Neural-network predictions for materials that may not exist (not simulated directly)

[ML-HSE06+SOC] HgxZn1−xS (x = 0.5)/Ge heterostructure grown on GaAs(001) (remark: this method failed a lab check): VBM of Hg0.5Zn0.5S relative to Ge = -1.43 eV
[ML-HSE06+SOC] ZnS0.4375Te0.5625/In0.4375Ga0.5625P on GaAs(001) (remark: this method failed a lab check): VBM of ZnS0.4375Te0.5625 relative to In0.4375Ga0.5625P = 0.25 eV
[ML-HSE06+SOC] In0.75Al0.1875Ga0.0625As/In0.6875Al0.3125As0.125P0.875 heterostructure grown on GaSb(001) (remark: this method failed a lab check): VBM of In0.75Al0.1875Ga0.0625As relative to In0.6875Al0.3125As0.125P0.875 = 0.20 eV
[ML-HSE06+SOC] Si1−xGex (x = 0.28125)/Si heterostructure grown on Ge(001) (remark: this method failed a lab check): VBM of Si0.71875Ge0.28125 relative to Si = 0.13 eV
[ML-HSE06+SOC] AlP/In0.6875Ga0.3125P0.5Sb0.5 heterostructure grown on GaSb(001) (remark: this method failed a lab check): VBM of AlP relative to In0.6875Ga0.3125P0.5Sb0.5 = -0.62 eV
[ML-HSE06+SOC] In0.3125Ga0.6875P0.25Sb0.75/AlAs on GaAs(001) (remark: this method failed a lab check): VBM of In0.3125Ga0.6875P0.25Sb0.75 relative to AlAs = 1.57 eV
[ML-HSE06+SOC] GaAs1−xSbx (x = 0.5625)/Hg0.375Mg0.625S0.4375Se0.5625 heterostructure grown on InP(110) (remark: this method failed a lab check): VBM of GaAs0.4375Sb0.5625 relative to Hg0.375Mg0.625S0.4375Se0.5625 = 1.65 eV
[ML-HSE06+SOC] In0.1875Ga0.8125As0.4375P0.5625/GaAs1−xPx (x = 0.0625) heterostructure grown on GaAs(001) (remark: this method failed a lab check): VBM of In0.1875Ga0.8125As0.4375P0.5625 relative to GaAs0.9375P0.0625 = -0.19 eV